Machine-learning estimates, not calculations

ML-HSE06 run on GaN (gallium nitride), Y(Ga)–F(i) complex (remark: shallow levels aren't counted) finished: E(0/−) - E_VBM = 0.63 eV
ML-predicted HSE06 run on bixbyite In2O3 (Ia-3), Al(In)–Mo(In) complex finished: binding energy for (Al(In)–Mo(In))^+ from Al(In)^0 + Mo(In)^+ (isolated defects minus complex) = 0.01 eV